ML estimates:

When the PdTe2–ZrS2 monolayer interface is calculated with ML-r2SCAN+rVV10 with HSE06 band edges (remark: this method failed a lab check), the n-type SBH is 0.30 eV.

When melt-quenched amorphous Ti0.55Ta0.38Si0.07O2.19 is calculated with an ML model of a learned potential, the ρ is 5.18 g/cm³.

When melt-quenched amorphous Al0.57La0.24B0.11Si0.08O1.54 is calculated with ML-r2SCAN+rVV10 (remark: a learned potential made the glass), the ρ is 3.95 g/cm³.

We ran ML-r2SCAN+rVV10 with HSE06 band edges on P4/mmm Ca3BN3(110) on Fm-3m CsH(100) and found that its valence band offset of Ca3BN3 with respect to CsH is 2.15 eV.

When melt-quenched amorphous Hf0.75Si0.14Al0.11O1.94 is calculated with ML-r2SCAN with HSE06's shift (remark: a learned potential made the glass; this method failed a lab check), the predicted optical gap E_opt from Tauc extrapolation is 5.65 eV.

We ran ML-r2SCAN on the interface between crystalline Hf3RuC4 and amorphous HfO2, interfacial oxygen 4.5 nm⁻² (remark: a learned potential made the glass; this method failed a lab check) and found that its effective work function is 3.74 eV.

When Er2Ca3SrSiO9 (P21, monoclinic) is calculated with ML-r2SCAN, the mean κ_lat at 300 K with no phonon–isotope scattering (r2SCAN phonon BTE) is 1.65 W/m-K.

When Au4Zn6TiTa (C2, monoclinic) is calculated with ML-r2SCAN, the plasma energy is 3.16 eV.

We ran ML-r2SCAN with HSE06 band edges on a H dopant on a N site in ZrMg4N4 (P-1, triclinic) (remark: further charges may be stable) and found that its donor level (1+/0) above E_v is 2.29 eV.

When melt-quenched amorphous Sn0.7In0.2Al0.1O1.85 is calculated with ML-r2SCAN+rVV10 (remark: a learned potential made the glass), the per-atom formation energy is -1.87 eV atom⁻¹.

When the (116) surface of LuAsS4 (I41/amd, tetragonal) is calculated with ML-r2SCAN, the E_vac − E_VBM is 6.43 eV.

When C10H14FN5O5 (P21, monoclinic) is calculated with ML-r2SCAN+rVV10, the m_h* is 11.2 mₑ.

When BaAsPt4 (P-3m1, trigonal) is calculated with ML-r2SCAN, the plasma energy is 4.02 eV.

We ran ML-r2SCAN on Hf4Sc3HgN3 (R-3m) and found that its electrical resistivity at 300 K is 41.6 μΩ·cm.

When B3O (R32, rhombohedral) is calculated with ML-r2SCAN, the average linear thermal expansion coefficient at 300 K is 2.5 ppm/°C.

When the (102) surface of TaRb2O4 (Pnma, orthorhombic) is calculated with ML-r2SCAN+rVV10, the surface formation energy is 0.42 J m⁻².

When Ga5Co13 (C2/m, monoclinic) is calculated with ML-r2SCAN, the enthalpy of formation is -0.09 eV atom⁻¹.

We ran ML-r2SCAN+rVV10 on Sc42Ta2TiSb14Mo7 (P-62m) and found that its plasma energy is 1.24 eV.

We ran ML-r2SCAN on KMgPO4 (P-1) and found that its predicted bandgap energy is 5.38 eV.

We ran ML-r2SCAN on Al5Cu6 (Cm, monoclinic) and found that its shear modulus G is 64 GPa.

We ran ML-r2SCAN on the (001) surface of InMoSc2C (P4mm, tetragonal) and found that its workfunction is 3.72 eV.

We ran ML-r2SCAN on Co2MnAl (P4/mmm) and found that its enthalpy of formation is -0.32 eV atom⁻¹.

When Al12ZrHf8La3 (Imm2, orthorhombic) is calculated with ML-r2SCAN, the predicted bandgap energy is 0.00 eV.

We ran ML-r2SCAN on Mo on amorphous ZrO2 (remark: a learned potential made the glass; this method failed a lab check) and found that its effective work function is 4.03 eV.